Estimates, from a fitted model

For each compound: ML-estimated forbidden gap [electronvolts]; ML-estimated Debye temperature Θ_D [kelvin]; ML-estimated bulk modulus [GPa]
V<sub>2</sub>Cu<sub>0.7</sub>Zn<sub>2.3</sub>O<sub>8</sub> = 2.26 430 100
NaCa<sub>6</sub>ScGe<sub>3</sub>S<sub>14</sub> = 2.83 320 47
Se<sub>0.4</sub>S<sub>0.6</sub> = 2.24 160 11
Te0.49PbSe0.35S0.15O0.01 = 0.33 170 45
Ta<sub>3</sub>F<sub>8</sub> = 1.56 280 67
Na<sub>2</sub>TeRuO<sub>6</sub> = 1.49 440 100
TlTe<sub>1.2</sub>SbSe<sub>0.8</sub> = 0.36 160 35
CrBr<sub>2.97</sub>Cl<sub>0.03</sub> (R-3, no. 148) = 1.53 180 18
La6MgGe2S14 = 2.70 290 61
Na<sub>8</sub>Tm<sub>6</sub>Ti<sub>2</sub>O<sub>17</sub> = 4.09 440 100
Gd2Ga0.1Fe0.9CrO6 = 2.04 480 190
LaMn<sub>0.92</sub>Ca<sub>0.08</sub>O<sub>3.15</sub> = 1.31 450 140
Sc<sub>2</sub>IrSe<sub>5</sub> = 0.79 240 65
CaTi<sub>4</sub>Pd<sub>3</sub>S<sub>12</sub> = 0.41 320 77
K<sub>2</sub>Ba<sub>3</sub>Te<sub>4</sub> = 2.85 150 22
BaGeN2 = 3.27 340 100
Cd<sub>4</sub>N<sub>3</sub> = 0.47 270 110
CaNiO2 = 2.73 530 120
Ga<sub>1.89</sub>Co<sub>0.11</sub>O<sub>3</sub> = 4.20 560 200
Sr<sub>2</sub>ZnP<sub>2</sub> = 1.68 310 52
Ti<sub>3</sub>N<sub>4</sub> (trititanium tetranitride) = 0.89 770 250
Zn<sub>1.8</sub>Cd<sub>1.2</sub>N<sub>2</sub> = 1.05 340 120
Cs0.92Rb0.08Pt = 1.05 110 26
Li<sub>0.6</sub>K<sub>0.4</sub>GaO<sub>2</sub> = 5.17 460 79
Mg3As0.63S1.37 = 2.25 410 56
AgAl<sub>0.58</sub>Ga<sub>0.42</sub>Te<sub>2</sub> = 1.74 180 43
Ba<sub>2</sub>MnSi<sub>3</sub> (Fddd, no. 70) = 0.15 270 49
MnV<sub>1.2</sub>Te<sub>0.8</sub>O<sub>6</sub> = 1.76 380 69
LiAl<sub>0.95</sub>Cr<sub>0.05</sub>O<sub>2</sub> = 5.19 710 100
La<sub>3</sub>GaCuS<sub>7</sub> = 2.46 290 64
RbCl0.1Br0.9 = 6.97 140 15
Cu<sub>3</sub>ReO<sub>7</sub> (Cmcm, no. 63) = 1.86 320 80